Machine-learning estimates, not calculations

With ML-predicted DFT-HSE06, we obtain for a manganese–carbon defect pair (Mn$_\text{Al}$–C$_\text{N}$) in w-aluminum nitride a complex binding energy for Fermi energy at mid-gap (energy cost of separating the pair) of 0.2 eV.
Calculations on a lanthanum–barium defect pair (La$_\text{Hf}$–Ba$_\text{Hf}$) in monoclinic hafnia (No. 14) with estimated DFT-HSE06 (remark: shallow levels aren't counted) yield a (+1/0) donor level above the valence band of 0.48 eV.
With ML-predicted DFT-HSE06, we obtain for a vacancy–iron defect pair (Vac$_\text{N}$–Fe$_\text{Si}$) in β-silicon nitride (No. 176) a complex binding energy for (Fe$_\text{Si}$-Vac$_\text{N}$) (q = -2) formed from Fe$_\text{Si}$ (q = -1) + Vac$_\text{N}$ (q = -1) (energy cost of separating the pair) of 1.65 eV.
With ML-predicted DFT-HSE06, we obtain for C on Ga's site next to Re on Ga's site in wurtzite GaN (P63mc) (remark: shallow levels aren't counted) a (+1/0) donor level above the valence band of 2.58 eV.
Calculations on As on O's site next to interstitial H in monoclinic ZrO2 (P21/c) with ML-estimated DFT-HSE06 yield a complex binding energy for Fermi energy at mid-gap (energy cost of separating the pair) of 0.83 eV.
Calculations on an iron–germanium defect pair (Fe$_\text{i}$–Ge$_\text{In}$) in bixbyite indium(III) oxide (No. 206) with ML-DFT-HSE06 (remark: shallow levels aren't counted) yield a (+3/+2) triple donor level above the valence band of 1.64 eV.
With ML-DFT-HSE06, we obtain for a magnesium–hafnium defect pair (Mg$_\text{Zn}$–Hf$_\text{Zn}$) in cubic zinc selenide a complex binding energy for neutral defects (energy cost of separating the pair) of 0.1 eV.
With ML-DFT-HSE06, we obtain for Sr migration by the vacancy mechanism in Al2O3 (C2/m) (θ-phase, on Al's site, paired with a vacancy of Al, charge -4) a migration barrier of 2.99 eV.
Calculations on diffusion of interstitial niobium in zinc-blende cadmium telluride (q=+5) with ML-predicted DFT-HSE06 yield a migration barrier of 1.6 eV.
Calculations on a chlorine–carbon defect pair (Cl$_\text{i}$–C$_\text{B}$) in boron nitride (No. 216) with ML-predicted DFT-HSE06 (remark: shallow levels aren't counted) yield a (+2/+1) double donor level above the valence band of 2.47 eV.
With ML-estimated DFT-r2SCAN, we obtain for diffusion of the Mg$_\text{Si}$-Vac$_\text{Si}$ complex in C54 titanium disilicide a migration barrier of 1.43 eV.
With ML-predicted DFT-HSE06, we obtain for a beryllium–indium defect pair (Be$_\text{i}$–In$_\text{Si}$) in c-silicon (remark: shallow levels aren't counted) a (+1/-1) transition level below the conduction band of 0.11 eV.